Machine-learning estimates, not calculations

wurtzite AlN, Mn replacing an Al atom beside Ga at a N site by surrogate HSE06 (remark: shallow levels aren't counted) -> 0/-1 charge-state transition energy above the VBM 3.26 eV
4H-SiC, Be on Si's site next to Sb on C's site by surrogate HSE06 (remark: shallow levels aren't counted) -> +2/+1 level relative to the VBM 0.23 eV
monoclinic Ga2O3, complex of Ca in place of one Ga atom and a Sc atom occupying a Ga site by surrogate HSE06 (remark: shallow levels aren't counted) -> 0/-1 ionization level above the VBM 0.81 eV
α-Al2O3, nearest-neighbor pair of a carbon interstitial and a beryllium atom occupying an aluminum site by estimated HSE06 (remark: shallow levels aren't counted) -> location of ε(-2/-3) above the valence band edge 6.04 eV
zinc-blende ZnSe (F-43m), Ag replacing a Zn atom next to interstitial Cu by estimated HSE06 (remark: shallow levels aren't counted) -> transition level above valence band (+1/0) 0.07 eV
monoclinic ZrO2 (P21/c), P_Zr-V_Zr complex by estimated HSE06 (remark: shallow levels aren't counted) -> ε(0/-3) above the valence band maximum 1.73 eV
cassiterite (SnO2), N on the O site beside a Ge_Sn substitution by ML-predicted HSE06 (remark: shallow levels aren't counted) -> +3/+2 ionization level above the VBM 0.97 eV
zinc-blende InP, Se occupying one P site and F on the P sublattice side by side by ML-estimated HSE06 (remark: shallow levels aren't counted) -> transition level above valence band (+3/+1) 0.53 eV
zinc-blende SiGe (F-43m), S_Si-Sb_Si pair, an ordered alloy by ML-HSE06 (remark: shallow levels aren't counted) -> thermodynamic +1/0 level above the valence band 1.05 eV
rutile GeO2, Ga_Ge-S_O pair by ML-HSE06 (remark: shallow levels aren't counted) -> energy of the +5/+3 transition above the valence band top 0.29 eV
Hf0.5Zr0.5O2 in hafnia's polar orthorhombic form, with Hf and Zr in alternate (001) planes, Cu_Zr-Ti_Hf complex by surrogate HSE06 (remark: shallow levels aren't counted) -> position of the -3/-4 level above the VBM 4.25 eV
m-HfO2, N_i interstitial beside a vacancy on the O site by ML-estimated HSE06 (remark: shallow levels aren't counted) -> transition level above valence band (+1/-1) 3.05 eV